Crystal; Space group; Method; Result
Nb4GaC2N; P-6m2, No. 187; ML-r2SCAN; ωp 4.52 eV
Ba2AsTe5; Cm; ML-r²SCAN+rVV10; ωp 3.51 eV
SrCu6Al4; P-6m2, No. 187; ML-r²SCAN, from the Fermi surface; average plasma frequency 5.52 eV
La2SiC; P1, No. 1; ML-r2SCAN; ωp 1.40 eV
LaRh2AlC; Cmcm; ML-r2SCAN; ωp 3.34 eV
Sr3RhZn3; C2/m, No. 12; ML-r2SCAN; ωp 2.76 eV
La2Cu7Al12; P-3, No. 147; ML-r2SCAN; ωp 4.04 eV
MgScZn4Cd4Cu4; I-43m, No. 217; ML-r2SCAN; ωp 5.02 eV
Sc2B; P-3m1; ML-r²SCAN, from the Fermi surface; average plasma frequency 2.93 eV
MnCu2Al3; P4/mmm; ML-r2SCAN; ωp 5.00 eV
Mg2ZrSn; P4/mmm, No. 123; ML-r2SCAN; ωp 4.15 eV
CaZr2Rh3; P4/mmm, No. 123; ML-r2SCAN; ωp 4.12 eV
Ba5Sn10Bi3Au2; I-4; ML-r2SCAN; ωp 2.05 eV
Y7Sc14Si9; P312, No. 149; ML-r2SCAN; ωp 1.26 eV
LiYScIr4; C2/m, No. 12; ML-r2SCAN; ωp 2.97 eV
Ce2FeNi18Ge7; I4/mmm, No. 139; ML-r2SCAN; ωp 2.02 eV
Hf5Zr15Bi4; R32; ML-r2SCAN; ωp 2.04 eV
Ta4RhW3; Pmmm, No. 47; ML-r2SCAN; ωp 4.87 eV
MgBiRhO6; P-31c, No. 163; ML-r2SCAN; ωp 1.29 eV
AlAg4Au2; Pm; ML-r2SCAN; ωp 6.48 eV
MgInGa3Cu11; R3, No. 146; ML-r2SCAN; ωp 5.35 eV
FeCoIrAl; I4mm, No. 107; ML-r2SCAN; ωp 5.12 eV
MnRh3Sb4; P-31m, No. 162; ML-r2SCAN; ωp 3.99 eV
TiCo3; P63/mmc, No. 194; ML-r2SCAN; ωp 3.46 eV